Surrogate-model predictions for real and hypothetical materials:

Task: estimate the ML-HSE06 + SOC result for the GaAs<sub>1−x</sub>Sb<sub>x</sub> (x = 0.625)–Hg<sub>x</sub>Cd<sub>1−x</sub>Se (x = 0.1875) heterointerface, coherently strained to (001)-oriented InP.
Answer: predicted first layer's gap 0.67 eV

Task: estimate the ML-HSE06 + SOC result for the In<sub>x</sub>Ga<sub>1−x</sub>P (x = 0.75)–MgS<sub>1−x</sub>Se<sub>x</sub> (x = 0.1875) heterointerface, coherently strained to (001)-oriented In<sub>0.375</sub>Al<sub>0.625</sub>As.
Answer: predicted first layer's gap 1.49 eV

Q: What does ML-HSE06 + SOC give for InP/In0.6875Al0.125Ga0.1875As0.5P0.5 on InP(001)?
A: The predicted first layer's gap is 1.38 eV.

Q: What does ML-HSE06 + SOC give for the In<sub>0.5</sub>Al<sub>0.25</sub>Ga<sub>0.25</sub>P–In<sub>x</sub>Al<sub>1−x</sub>P (x = 0.5) heterointerface, coherently strained to (001)-oriented GaAs?
A: The predicted first layer's gap is 2.20 eV.

Q: What does ML-HSE06 + SOC give for the In<sub>x</sub>Al<sub>1−x</sub>P (x = 0.3125)–In<sub>x</sub>Ga<sub>1−x</sub>P (x = 0.8125) heterointerface, coherently strained to (001)-oriented GaAs?
A: The predicted first layer's gap is 2.08 eV.

Task: estimate the ML-HSE06 + SOC result for the In<sub>0.75</sub>Ga<sub>0.25</sub>As<sub>0.5</sub>P<sub>0.5</sub>–Al<sub>x</sub>Ga<sub>1−x</sub>Sb (x = 0.6875) heterointerface, coherently strained to (001)-oriented InAs.
Answer: predicted first layer's gap 0.538 eV

Task: estimate the ML-HSE06 + SOC result for the Zn<sub>0.25</sub>Mg<sub>0.75</sub>S<sub>0.4375</sub>Te<sub>0.5625</sub>–Hg<sub>x</sub>Mg<sub>1−x</sub>S (x = 0.5) heterointerface, coherently strained to (001)-oriented ZnTe.
Answer: predicted first layer's gap 2.60 eV

Q: What does ML-HSE06 + SOC give for In0.5Ga0.5P/In0.625Ga0.375As on GaAs(001)?
A: The predicted first layer's gap is 1.95 eV.